ML-HSE06 with spin-orbit coupling predicts that monoclinic CsAlSeS (Cc) has an estimated energy gap of 4.09 eV.

ML-HSE predicts that trigonal Pr2MgNiO6 (P31c) (remark: 4f levels left out) has an estimated energy gap of 2.97 eV.

ML-HSE gives hexagonal Mg3B6C8 (P63) an estimated energy gap of 1.62 eV.

ML-HSE predicts that rhombohedral KAc(NH2)4 (R-3c) has an estimated energy gap of 3.74 eV.

ML-HSE predicts that triclinic SrDyCuSe3 (P-1) (remark: 4f levels left out) has an estimated energy gap of 1.80 eV.

ML-HSE gives rhombohedral Cs2O (R-3m) an estimated energy gap of 2.16 eV.

ML-HSE predicts that rhombohedral Sn3Ir2Te3 (R-3) has an estimated energy gap of 1.06 eV.

ML-HSE predicts that monoclinic C6H12SnCoO12 (C2/c) has an estimated energy gap of 4.32 eV.